Estimates, from a fitted model

# ML-estimated thermal conductivity k [W/(m K)]
Mg₂Tm: 21
RbPrO2: 2.6
Mg8SiSn3: 3.8
Sn₂AgCl₉: 0.58
Zn0.95Mn0.05SnP2: 6.9
BaRbF₃: 1.9
GeRu5Al4: 50
Pt₀.₄C₀.₆O₂: 14
CrSnTe3: 1.2
Sc₀.₄₃Yb₁.₅₇Si₂O₇: 3.9
CsP: 0.9
Cs3AlCl6: 0.44
BaTi₀.₂Hf₀.₈S₃: 0.9
PrCrSb3: 8
ZrSe₅: 2.1
Cs2Ba3Se4: 0.78